Machine-learning estimates, not calculations

We ran ML-predicted r²SCAN+rVV10 on an AgMg (110) coating on MoSi$_{2}$ (101) (molybdenum disilicide type) (remark: this method has passed no lab check, and failed one on pairs that react) and found that its ideal work of separation is 2.2 J/m^2.
When R$\bar{3}$c LaCuO$_{3}$ (01$\bar{1}$2) grown on Pnma Cr$_{3}$C$_{2}$ (001) is calculated with ML-predicted r²SCAN+rVV10, the ideal work of separation is 5.7 J/m^2.
We ran ML-predicted r²SCAN+rVV10 on P4/nmm BaHCl(001) on P63/mmc Na3P(0001) and found that its ideal work of separation is 0.2 J/m^2.
We ran ML-predicted r²SCAN+rVV10 on Pa$\bar{3}$ PdAs$_{2}$ (110) grown on Fm$\bar{3}$m RbBr (110) (remark: this method failed a lab check: work of separation) and found that its ideal work of separation is 0.4 J/m^2.